Machine-learning estimates, not calculations

The first-neighbour pair formed by one B atom in place of a host In atom and Al on the In sublattice in cubic In2O3 was studied in ML-estimated HSE06 (remark: shallow levels aren't counted), where its +1/0 thermodynamic level below the CBM equals 1.69 eV.
Within ML-estimated r2SCAN, the K_B–V_B complex in the +1 charge state in BAs (zinc-blende) is found to have a long-range migration barrier of 3.54 eV.
Within surrogate HSE06, a nearest-neighbor pair of sodium on the gallium site and lanthanum substituting for gallium in beta-Ga2O3 (C2/m) is found to have an association energy for La_Ga(0) + Na_Ga(+1) → La_Ga–Na_Ga(+1) of 0.71 eV.
The Sc_Hf-Cr_i pair in monoclinic HfO2 was studied in ML-HSE06, where its energy gain upon Sc_Hf(-1) + Cr_i(-2) → Sc_Hf–Cr_i(-3) equals -0.2 eV.
Within ML-estimated HSE06, an extra, interstitial sodium atom beside nitrogen substituting for carbon in 4H-SiC is found to have a binding energy (Fermi level at the conduction band's bottom) of 0.45 eV.
Within surrogate HSE06, the nearest-neighbour pair of substitutional F on the Se site and the Li interstitial in bulk 2H-WSe2 is found to have a neutral binding energy of 0.73 eV.
The N_O substitutional defect and As at a site normally held by Y side by side in bixbyite Y2O3 was studied in ML-predicted HSE06 (remark: shallow levels aren't counted), where its transition level above valence band (+4/+3) equals 1.42 eV.
Within ML-estimated HSE06, a nearest-neighbor pair of selenium substituting for silicon and substitutional palladium on the silicon sublattice in c-Si (remark: shallow levels aren't counted) is found to have a CBM-referenced depth of ε(+1/0) of 0.43 eV.
An interstitial Ni atom with a single Lu atom replacing Al as its nearest neighbour in alpha-Al2O3 was studied in surrogate HSE06 (remark: shallow levels aren't counted), where its transition level above valence band (+1/0) equals 4.33 eV.
Within ML-predicted HSE06, substitutional Ge on the Si site adjacent to substitutional Y on the Si site in α-quartz SiO2 is found to have a reaction energy gain for Ge_Si(0) + Y_Si(+1) → Ge_Si–Y_Si(+1) of 0.28 eV.
Within ML-HSE06, a complex of zinc in place of one aluminum atom and an O_i interstitial in wurtzite AlN (remark: shallow levels aren't counted) is found to have a thermodynamic +1/0 level above the valence band of 0.47 eV.
Within estimated r2SCAN, gallium hopping via vacancies in TaC (Fm-3m) (rock-salt, on C's site, paired with a vacancy of C) is found to have a migration barrier of 4.47 eV.